{"compound": "NbCo₃", "space_group": "P4/mmm, tetragonal", "method": "ML-DFT (r2SCAN)", "plasma frequency [eV]": 4.0}
{"compound": "Ga₃Ti₁₃", "space_group": "Amm2, orthorhombic", "method": "ML-DFT (r2SCAN)", "plasma frequency [eV]": 1.8}
{"compound": "Ge₅SiSe₄", "space_group": "I4/m, tetragonal", "method": "ML-DFT (r2SCAN)", "plasma frequency [eV]": 2.2}
{"compound": "Ti4NbCN4", "space_group": "I4/mmm", "method": "ML-DFT (r2SCAN)", "plasma energy in r2SCAN [eV]": 6.9}
{"compound": "Sr₈ZnSn₂", "space_group": "C2/m, monoclinic", "method": "ML-DFT (r2SCAN)", "plasma frequency [eV]": 1.4}
{"compound": "In₅P₃Te₃", "space_group": "Pmm2, orthorhombic", "method": "ML-DFT (r2SCAN)", "plasma frequency [eV]": 0.9}
{"compound": "Sc₃Ge₁₂Ni", "space_group": "P4/mmm, tetragonal", "method": "ML-DFT (r2SCAN)", "plasma frequency [eV]": 4.6}
{"compound": "Zn7Sn6", "space_group": "R-3m", "method": "ML-DFT (r2SCAN)", "plasma frequency [eV]": 7.2}
{"compound": "TiMgAgIr", "space_group": "F4̄3m, cubic", "method": "ML-DFT (r2SCAN)", "plasma frequency [eV]": 4.1}
{"compound": "TaNbReIn", "space_group": "P4/nmm", "method": "ML-DFT (r2SCAN)", "plasma frequency [eV]": 3.0}
{"compound": "Mg₂Au₂Sn", "space_group": "P4/mbm, tetragonal", "method": "ML-DFT (r2SCAN)", "plasma frequency [eV]": 7.0}
{"compound": "In₂₀Ga₄Pd₃Rh", "space_group": "P4/mmm, tetragonal", "method": "ML-DFT (r2SCAN)", "plasma frequency [eV]": 5.2}
{"compound": "LaRh", "space_group": "Pnma", "method": "ML-DFT (r2SCAN)", "plasma frequency [eV]": 2.1}
{"compound": "CaSi9Pt4Au3", "space_group": "C2/m", "method": "ML-DFT (r2SCAN)", "plasma frequency [eV]": 3.1}
{"compound": "Ni₂Cu₅Nb₅", "space_group": "C2/m, monoclinic", "method": "ML-DFT (r2SCAN)", "plasma frequency [eV]": 3.3}
{"compound": "Ta₂VRu", "space_group": "P4/mmm, tetragonal", "method": "ML-DFT (r2SCAN)", "plasma frequency [eV]": 4.8}
{"compound": "CaMgZn", "space_group": "Pcca, orthorhombic", "method": "ML-DFT (r2SCAN)", "plasma frequency [eV]": 4.6}
{"compound": "MgPt9Sn2", "space_group": "P4/mmm", "method": "ML-DFT (r2SCAN)", "plasma frequency [eV]": 3.1}
{"compound": "AcGaSnGe", "space_group": "Ama2, orthorhombic", "method": "ML-DFT (r2SCAN)", "plasma frequency [eV]": 3.8}
{"compound": "Mg₆AlSi", "space_group": "C2/m, monoclinic", "method": "ML-DFT (r2SCAN)", "plasma frequency [eV]": 6.1}
{"compound": "MgTiFe₂Sn₂", "space_group": "R3m, rhombohedral", "method": "ML-DFT (r2SCAN)", "plasma frequency [eV]": 2.4}
{"compound": "Sc4AgAu5", "space_group": "P4/mmm", "method": "ML-DFT (r2SCAN)", "plasma frequency [eV]": 5.0}
{"compound": "Fe5Zn2Si", "space_group": "I4/mmm", "method": "ML-DFT (r2SCAN)", "plasma frequency [eV]": 4.3}
{"compound": "CaAl₄ZnAg₅Au₉", "space_group": "Pbam, orthorhombic", "method": "ML-DFT (r2SCAN)", "plasma frequency [eV]": 5.4}
{"compound": "Hf₈Zr₄Al₃Ga₃C₆", "space_group": "P3m1, trigonal", "method": "ML-DFT (r2SCAN)", "plasma frequency [eV]": 3.2}
{"compound": "KNiBN", "space_group": "P4/nmm, tetragonal", "method": "ML-DFT (r2SCAN)", "plasma energy in r2SCAN [eV]": 3.2}
{"compound": "Pm47Dy16Hf", "space_group": "Cm", "method": "ML-DFT (r2SCAN)", "plasma frequency [eV]": 1.7}
{"compound": "Ca3InHf2Bi6", "space_group": "C2/m", "method": "ML-DFT (r2SCAN)", "plasma frequency [eV]": 2.7}
{"compound": "La₂Au₆GaSi", "space_group": "R3̄m, rhombohedral", "method": "ML-DFT (r2SCAN)", "plasma frequency [eV]": 4.3}
{"compound": "Ti₂Au₈As", "space_group": "Immm, orthorhombic", "method": "ML-DFT (r2SCAN)", "plasma frequency [eV]": 3.1}
{"compound": "Y₂Pd₉Cu", "space_group": "P4/mmm, tetragonal", "method": "ML-DFT (r2SCAN)", "plasma frequency [eV]": 3.6}
{"compound": "Hf₆NiSn₂H₁₀", "space_group": "P6̄2c, hexagonal", "method": "ML-DFT (r2SCAN)", "plasma frequency [eV]": 2.4}